# Values estimated by a neural network for real and hypothetical materials (not first-principles results)

orthorhombic InBeSb (No. 62) (at 300 K) was studied in ML-r2SCAN+rVV10, where its median heat-carrier MFP equals 12.0 nm. rhombohedral InZnAsSe (No. 160) (at 300 K) was studied in ML-r2SCAN+rVV10, where its median heat-carrier MFP equals 125 nm. monoclinic AlPN2 (No. 15) (at 300 K) was studied in ML-r²SCAN, where its median heat-carrier MFP equals 50 nm. Within ML-r²SCAN, cubic Sc5AgS8 (No. 216) (at 300 K) is found to have a median heat-carrier MFP of 52 nm. Within ML-r²SCAN, orthorhombic GaLi3P2 (No. 64) (at 300 K) is found to have a median heat-carrier MFP of 34.2 nm. Within ML-r²SCAN, hexagonal AlAuSe2 (No. 194) (at 300 K) is found to have a median heat-carrier MFP of 51 nm. orthorhombic CuBiSe2 (No. 62) (at 300 K) was studied in ML-r2SCAN+rVV10, where its median heat-carrier MFP equals 49 nm. Within ML-r2SCAN+U, monoclinic MnKF4 (No. 15) (at 300 K) is found to have a median heat-carrier MFP of 2.71 nm. Within ML-r2SCAN+U, monoclinic GaFeCaSrO5 (No. 5) (at 300 K) is found to have a median heat-carrier MFP of 18.1 nm. HoBi2Se4Cl (P4/mmm) (at 300 K) was studied in ML-r²SCAN, where its median heat-carrier MFP equals 12.1 nm. Within ML-r²SCAN, Cs2ThTeO6 (Fm-3m) (at 300 K) is found to have a median heat-carrier MFP of 36 nm. monoclinic Sr2Te3 (No. 15) (at 300 K) was studied in ML-r2SCAN+rVV10, where its median heat-carrier MFP equals 15.0 nm. trigonal IrScSrSe6 (No. 149) (at 300 K) was studied in ML-r²SCAN, where its median heat-carrier MFP equals 18.6 nm. Within ML-r2SCAN+rVV10, monoclinic Li3Sr2BaP3 (No. 8) (at 300 K) is found to have a median heat-carrier MFP of 38 nm. monoclinic CoLi2GeO4 (No. 7) (at 300 K) was studied in ML-r2SCAN+U, where its median heat-carrier MFP equals 90 nm. rhombohedral As4CaTe5 (No. 166) (at 300 K) was studied in ML-r2SCAN+rVV10, where its median heat-carrier MFP equals 5.0 nm. Within ML-r²SCAN, monoclinic Hf2ON2 (No. 14) (at 300 K) is found to have a median heat-carrier MFP of 63 nm. monoclinic BaTlF4 (No. 15) (at 300 K) was studied in ML-r2SCAN+U, where its median heat-carrier MFP equals 7.4 nm. Within ML-r²SCAN, orthorhombic LuCSN3 (No. 64) (at 300 K) is found to have a median heat-carrier MFP of 35.5 nm. tetragonal In2SnSe4 (No. 121) (at 300 K) was studied in ML-r2SCAN+rVV10, where its median heat-carrier MFP equals 13.2 nm. monoclinic BiSeS (No. 12) (at 300 K) was studied in ML-r²SCAN, where its median heat-carrier MFP equals 24.2 nm. Within ML-r2SCAN+rVV10, cubic AuCs2I (No. 225) (at 300 K) is found to have a median heat-carrier MFP of 4.9 nm. Cd3Bi6Pd2PtO18 (P-3m1) (at 300 K) was studied in ML-r²SCAN, where its median heat-carrier MFP equals 22.0 nm. Within ML-r2SCAN+rVV10, orthorhombic ordered Mg0.5Zn0.5Te (No. 31) (at 300 K) is found to have a median heat-carrier MFP of 178 nm. Within ML-r²SCAN, tetragonal Ce2LaNa3Te2SeO3 (No. 129) (at 300 K) is found to have a median heat-carrier MFP of 10.0 nm. Sr2Si7Ge7N20 (P-3m1) (at 300 K) was studied in ML-r²SCAN, where its median heat-carrier MFP equals 16.0 nm. Within ML-r²SCAN, La2ScSbO7 (Imma) (at 300 K) is found to have a median heat-carrier MFP of 31.2 nm. Within ML-r²SCAN, LaCu2InO4 (P-3m1) (at 300 K) is found to have a median heat-carrier MFP of 70 nm. Within ML-r²SCAN, Na2Te2O7 (P-1) (at 300 K) is found to have a median heat-carrier MFP of 15.0 nm. monoclinic GdSiSe3 (No. 14) (at 300 K) was studied in ML-r²SCAN, where its median heat-carrier MFP equals 17.3 nm. Within ML-r²SCAN, triclinic Pb2In3GdO10 (No. 1) (at 300 K) is found to have a median heat-carrier MFP of 58 nm. Sn(PO4)F (C2/c) (at 300 K) was studied in ML-r²SCAN, where its median heat-carrier MFP equals 25.0 nm.